V₃Mg₄Ga₄ (Immm) was studied in ML-DFT-r2SCAN, where its absorption of a small sphere in water (400 to 700 nm) equals 10.7 μm²/μm³.
Within ML-DFT-r2SCAN, Sc₅Al₅Zn₄Cu₆ (P4/mmm) is found to have a Poisson ratio of 0.264.
Within ML-DFT-r2SCAN, Tm₂PtCu₂ (Amm2) is found to have a unscreened plasma energy of free electrons of 4.13 eV.
Within ML-DFT-r2SCAN, Ta₃Ti₂Nb₃Sb₄As₄ (P4/mmm) is found to have a daylight through a 10 nm film of 22.6 %.
Ni₃Fe₃TaSi₂O₁₄ (P321) was studied in ML-r2SCAN+U and HSE06, where its largest clamped film e31f equals 0.70 C/m².
C₁₂H₁₄CoN₄O₄ (P2₁) was studied in ML-r2SCAN+rVV10 shifted to the HSE06 gap, where its onset of direct absorption at 10 per μm equals 5.03 eV.
Within ML-DFT-r2SCAN, SrCu₃Ga (Imma) is found to have an absorption of a small sphere in water (700 to 1350 nm) of 4.52 μm²/μm³.
Within ML-DFT-r2SCAN, CaTiNb₂Ga₄C (P-3m1) is found to have a reflectance (dip in reflectance) of 47.1 %.